| Compound | Space group | System | Method | Remark | Result |
|---|---|---|---|---|---|
| PbAu2Zn2 | P4/nmm | (112) surface | ML-RPBE | - | ΔE_O (RPBE) 0.84 eV |
| rutile-type titanium dioxide (110) covered by titanium(0001) | - | - | ML-r2SCAN+rVV10 | this method failed a lab check | W_sep 3.63 J/m2 |
| MoO5Si | Pnma | - | ML-r²SCAN | without LO-TO splitting | maximum zone-center phonon frequency (no LO-TO splitting) 1136 cm-1 |
| InF3 (indium fluoride) | R-3c | (01-12) face | ML-r²SCAN | - | IP 9.62 eV |
| (201)-oriented Pb2Sr3Te2Y surface | P42/nmc | - | ML-r²SCAN | - | WF 3.05 eV |
| NbIr on GaN(10-10) | - | - | ML-r2SCAN with HSE06 band edges | this method failed a lab check | Schottky barrier Φn 0.85 eV |
| Ba2BiInSe5 (barium bismuth indium selenide) | Cmc21 | (010) face | ML-r²SCAN | - | IP 5.56 eV |
| Ca2Hf2N3O | R-3m | - | ML-r²SCAN | - | estimated bandgap 0.00 eV |
| In0.3125Ga0.6875As0.9375P0.0625/In0.375Ga0.625P on GaAs(001) | - | - | ML-HSE06 with spin–orbit coupling | this method failed a lab check | Ev(In0.3125Ga0.6875As0.9375P0.0625) - Ev(In0.375Ga0.625P) 0.54 eV |
| TiZr/a-ZrO2 | - | - | ML-r²SCAN | a learned potential made the glass | work of separation W_sep without relaxation 4.54 J/m2 |
| AuSn(10-11)/PZT 50/50 (100) [perovskite (110)] interface, lattice match 3 | - | - | ML-r2SCAN+rVV10 with HSE06 band edges | this method failed a lab check | Schottky barrier Φn 0.97 eV |
| tantalum diantimonide (20-1)/Cu2SiS3(010) interface | - | - | ML-r2SCAN+rVV10 with HSE06 band edges | this method failed a lab check | Schottky barrier Φn 1.58 eV |
| CdFS | R-3m | - | ML-r2SCAN+U | - | mh 1.72 m0 |
| (110)-oriented Mg3O4Se surface | Pmn21 | from the bulk band edges | ML-HSE06 | - | IP 6.02 eV |
| amorphous Al50Sn50 oxide | - | - | ML-r²SCAN | a learned potential made the glass | εs 12.0 |
| AgCrSe18SrV3 | P212121 | - | ML-r2SCAN+rVV10 | - | estimated bandgap 0.60 eV |
| Ag4VO4 (silver vanadium oxide) | I-4 | neutral Vac_O defect, under oxygen-rich conditions | ML-r²SCAN | - | E_form 3.20 eV |
| Hg3V2O6 (mercury vanadium oxide) | C2/m | neutral Vac_O defect, under oxygen-rich conditions | ML-r2SCAN+rVV10 | - | E_form 3.52 eV |
| cuprous oxide (111) covered by nickel(001) | - | - | ML-r2SCAN+rVV10 with HSE06 band edges | - | Schottky barrier Φn 1.00 eV |
| melt-quenched amorphous Mg$_{0.86}$Al$_{0.08}$Si$_{0.06}$O$_x$ | - | - | ML-r2SCAN+rVV10 | a learned potential made the glass | energy of formation ΔEf -2.91 eV atom⁻¹ |
| non-crystalline GeSiTe (atomic ratio Ge:Si:Te = 21:18:61) | - | - | ML-r2SCAN+rVV10 | a learned potential made the glass | mass density 4.81 g/cm^3 |
| Ti3MoN | Pm-3m | - | ML-r2SCAN+rVV10 | - | E_f -0.85 eV atom⁻¹ |
| (11-20)-oriented B2CsN12 surface | P6/m | - | ML-r²SCAN | - | surface energy per unit area 0.06 J/m2 |
| a-HfCoSb (atomic ratio Hf:Co:Sb = 59:9:32) | - | - | ML-r2SCAN+rVV10 | a learned potential made the glass | energy of formation ΔEf -0.37 eV atom⁻¹ |